Estimated by a model fitted to DFT

[ML-HSE06] 4H-SiC, I_C substitutional defect with the Si monovacancy as its nearest neighbour: binding energy associated with I_C(+3) + v_Si(-1) → I_C–v_Si(+2) = 5.18 eV
[ML-predicted HSE06] monoclinic HfO2 in P21/c, one Ca atom in place of a host Hf atom in the first coordination shell of an extra Ni atom between lattice sites: binding energy, neutral complex from neutral partners = 4.64 eV